A fitted model's guesses.

We ran ML-DFT-r2SCAN on dilute-limit Ir incorporation in Zr (zirconium) (space group No. 194) and found that its impurity solution energy relative to its pure element is -0.6 eV.